Calculated results with some random noise added

Task: estimate the approximate r2SCAN result for Ta in interstitial configuration with charge +2 in Sc2O3 (Ia-3) (bixbyite, unpaired electrons: 3) (remark: If the spin changes on the way, to 1 unpaired electrons, the barrier in r2SCAN could be as low as 2.02 eV; If the spin changes on the way, to 1 unpaired electrons, the barrier in HSE06 could be as low as 2.12 eV).
Answer: migration barrier (in all three dimensions) 2.25 eV

Task: estimate the approximate HSE06 result for sodium migration by the interstitial mechanism in YOF (R-3m) (rhombohedral, charge +1).
Answer: migration barrier (within the (0 0 1) plane) 3.4 eV

Q: What does approximate r2SCAN give for mobile interstitial F in charge state +1 in GeO2 (α-quartz)?
A: The migration energy (along [0 0 1]) is 0.94 eV.

Q: What does approximate HSE06 give for the interstitial Ti atom with charge +4 in monoclinic HfO2?
A: The activation energy for migration (along [1 0 1]) is 2.47 eV.

Q: What does approximate r2SCAN give for the -1 state of the P interstitial in CdTe (zinc-blende) (remark: In r2SCAN, at the highest saddle, a mostly filled level lies 0.28 eV above the host's conduction edge, so with that method's gap the defect may not hold this charge there)?
A: The activation energy for migration (in all three dimensions) is 0.74 eV.

Q: What does approximate r2SCAN give for interstitial Co atoms [0] in 3C-SiC (unpaired electrons: 1)?
A: The migration barrier (in all three dimensions) is 2.64 eV.

Q: What does approximate HSE06 give for the Ga_La-V_La pair, q = -3 in La2O3 (P-3m1) (hexagonal)?
A: The migration barrier (within the (0 0 1) plane) is 1.71 eV.

Q: What does approximate r2SCAN give for interstitial Sb atoms, q = -1 in SnO (tetragonal)?
A: The long-range migration barrier (within the (0 0 1) plane) is 0.08 eV.

Q: What does approximate r2SCAN give for the Cu_Zr–V_Zr complex in ZrN (Fm-3m) (rock-salt)?
A: The hopping barrier for long-range diffusion (in all three dimensions) is 3 eV.

Task: estimate the approximate r2SCAN result for vacancy-mediated molybdenum diffusion in Au (Fm-3m) (fcc, on Au's site, paired with a vacancy of Au).
Answer: long-range migration barrier (in all three dimensions) 0.71 eV

Task: estimate the approximate HSE06 result for vacancy-assisted Hf on Al sites (with V_Al) carrying total charge -2 in Al2O3 (θ-phase).
Answer: activation energy for migration (along [0 1 0]) 2.36 eV

Q: What does approximate r2SCAN give for K(i) in the +1 charge state in Y2O3 (Ia-3) (bixbyite)?
A: The migration barrier (in all three dimensions) is 1.3 eV.

Q: What does approximate HSE06 give for interstitial Ag atoms carrying total charge +1 in C (Fd-3m) (diamond-cubic)?
A: The migration barrier (in all three dimensions) is 4.14 eV.

Q: What does approximate r2SCAN give for diffusing He interstitials [0] in MoS2 (bulk 2H)?
A: The activation energy for migration (within the (0 0 1) plane) is 1.26 eV.

Task: estimate the approximate r2SCAN result for diffusing Ta interstitials [0] in Si (diamond-cubic, unpaired electrons: 1) (remark: If the spin changes on the way, to 3 unpaired electrons, the barrier in r2SCAN could be as low as 2.43 eV; If the spin changes on the way, to 3 unpaired electrons, the barrier in HSE06 could be as low as 2.36 eV).
Answer: long-range migration barrier (in all three dimensions) 2.5 eV

Task: estimate the approximate HSE06 result for the 0 state of O_int in GaSb (F-43m) (zinc-blende).
Answer: migration enthalpy (in all three dimensions) 0.83 eV

Q: What does approximate HSE06 give for the +2 state of interstitial Be atoms in ZnSe (F-43m) (zinc-blende)?
A: The migration barrier (in all three dimensions) is 1.36 eV.

Q: What does approximate HSE06 give for substitutional Zr on the Ti sublattice diffusing with a Ti vacancy in the -4 charge state in TiO2 (rutile)?
A: The hopping barrier for long-range diffusion (along [0 0 1]) is 2.53 eV.

Task: estimate the approximate r2SCAN result for Ti_i(+2) in garnet Y3Al5O12 (unpaired electrons: 2).
Answer: rate-limiting migration barrier (in all three dimensions) 0.48 eV

Q: What does approximate r2SCAN give for Ar_i with charge 0 in HfZrO4 (ordered ferroelectric) (remark: r2SCAN's barrier changed by -0.35 eV from the smaller supercell to the larger, so it may not be converged in the cell's size)?
A: The migration barrier (along [0 0 1]) is 1.32 eV.

Q: What does approximate r2SCAN give for Sn substituting Ga and migrating via a Ga vacancy, q = -2 in β-Ga2O3 (remark: r2SCAN's barrier changed by -0.33 eV from the smaller supercell to the larger, so it may not be converged in the cell's size)?
A: The diffusion barrier (along [0 1 0]) is 3.03 eV.

Q: What does approximate HSE06 give for interstitial Pt atoms carrying total charge 0 in GaN (wurtzite)?
A: The kinetic barrier to long-range diffusion (within the (0 0 1) plane) is 0.93 eV.

Task: estimate the approximate r2SCAN result for vacancy-mediated Sn diffusion in Ru (P63/mmc) (hcp, on Ru's site, paired with a vacancy of Ru).
Answer: diffusion barrier (at least along [1 0 0]) 2.7 eV

Q: What does approximate r2SCAN give for vacancy-mediated Ta diffusion in ZrO2 (P21/c) (monoclinic, on Zr's site, paired with a vacancy of Zr, charge -3)?
A: The migration barrier (along [0 0 1]) is 3.08 eV.